P63/mmc Pr(0001) contact on P42/mnm GeO2(110); ML-r2SCAN+rVV10 with HSE06 band edges (remark: this method failed a lab check; 4f levels left out); n-type SBH -0.05 eV
I41/amd Sn(101) on Pnma BaH2(100); ML-r2SCAN+rVV10 (remark: this method failed a lab check); ideal work of separation (W_sep) 0.77 J m⁻²
glassy Sb13Te56Se31 (at.%); ML-r2SCAN+rVV10 (remark: a learned potential made the glass); formation energy per atom (E_form) 0.04 eV per atom
junction between β-In0.5Al1.5O3 and β-Al0.5In0.25Ga1.25O3, pseudomorphic on β-Al0.5Ga1.5O3(001); an ML model of a dielectric-dependent hybrid + spin-orbit coupling (remark: this method failed a lab check); CBO (β-Al0.5In0.25Ga1.25O3 − β-Al1.5In0.5O3) -0.59 eV